Surrogate-model predictions for known or invented materials (not simulated directly):

1. La3Nd3As4 [R-3m, No. 166]: ML-r²SCAN+rVV10 E_form -1.42 eV/atom
2. ordered Sc7Ga0.5In0.5 [P312, No. 149]: ML-r2SCAN E_form -0.12 eV/atom
3. Y4ON [C2/c, No. 15]: ML-r²SCAN+rVV10 E_form -1.66 eV/atom
4. Li4Sn [R-3m, No. 166]: ML-r²SCAN+rVV10 E_form -0.36 eV/atom